Neural-network predictions for known or invented materials

crystal & functional & remark & work of separation (WoS) [J/m^2] \\
\hline
CuAu(101) on Sc2Si2O7(111) (thortveitite structure) & ML-r2SCAN+rVV10 & this method failed a lab check & 0.7 \\
platinum(111) on an yttrium monosilicide (010) substrate & ML-r2SCAN+rVV10 & this method failed a lab check & 4.0 \\